These calculated values have been blurred a little, so none is exact

crystal & space group & case & functional & remark & result \\
\hline
wurtzite AlN & P63mc & Sc on Al's site next to interstitial H & approximate hybrid DFT (HSE06) & - & binding energy of the complex (Sc_Al^{0} + H_i^{1-} ⇌ (Sc_Al–H_i)^{1-}, isolated defects minus complex) 0.68 eV \\
alpha-quartz silica & - & hydrogen-carbon pair (H_i–C_O) & approximate hybrid DFT (HSE06) & - & (0/1+) defect level above the top of the valence band 1.21 eV \\
monoclinic gallium oxide & - & lithium-lithium pair (Li_i–Li_Ga) & approximate hybrid DFT (HSE06) & - & binding energy of the complex (neutral defects, isolated defects minus complex) 3.61 eV \\
ZB indium phosphide & - & zinc-phosphorus pair (Zn_In–P_In) & approximate hybrid DFT (HSE06) & - & binding energy of the complex (neutral defects, isolated defects minus complex) 1.75 eV \\
sapphire (alumina) & - & silicon-nitrogen pair (Si_Al–N_O) & approximate hybrid DFT (HSE06) & N_O–Si_Al(+4) may not be converged & binding energy of the complex (N_O^{3+} + Si_Al^{1+} ⇌ (N_O–Si_Al)^{4+}, isolated defects minus complex) -0.78 eV \\
ZrO2 & P21/c & Zn migration by the interstitial mechanism, monoclinic, charge 0 & approximate DFT (r2SCAN) & - & migration energy barrier E_mig (for transport at least along [0 1 0]) 2.71 eV \\
ordered zincblende In0.5Ga0.5As & - & diffusion of interstitial lanthanum, charge state +3 & approximate DFT (r2SCAN) & - & migration energy barrier E_m parallel to the (0 0 1) plane 0.5 eV \\
monoclinic hafnium oxide & - & fluorine-silicon pair (F_i–Si_Hf) & approximate hybrid DFT (HSE06) & some electrons of Si_Hf–F_i(-3) may be the host's own; Si_Hf–F_i can rearrange into a lower defect; some electrons of Si_Hf(-2) may be the host's own; F_i can rearrange into a lower defect & binding energy of the complex (n-type limit, E_F = E_c, isolated defects minus complex) 0.13 eV \\
tetragonal strontium titanate & - & diffusion of interstitial copper, charge state +2, unpaired electrons: 1 & approximate DFT (r2SCAN) & - & migration barrier for 3D percolation 2.04 eV \\
wurtzite gallium nitride & P63mc & vacancy-iron pair (V_N–Fe_Ga) & approximate hybrid DFT (HSE06) & - & (1+/2+) defect level below the bottom of the conduction band 2.39 eV \\
monoclinic ordered Hf0.5Zr0.5O2 & Pc & silicon-lanthanum pair (Si_Hf–La_Hf), an ordered alloy & approximate hybrid DFT (HSE06) & the host may rearrange around La_Hf–Si_Hf(+2); the host may rearrange around La_Hf(+2) & binding energy of the complex (Fermi level at the host's own trapped hole's level, isolated defects minus complex) 0.55 eV \\
tetragonal hafnium silicate (HfSiO4) & I41/amd & titanium-aluminum pair (Ti_Hf–Al_Si) & approximate hybrid DFT (HSE06) & - & binding energy of the complex (Al_Si^{1+} + Ti_Hf^{0} ⇌ (Al_Si–Ti_Hf)^{1+}, isolated defects minus complex) 0.78 eV \\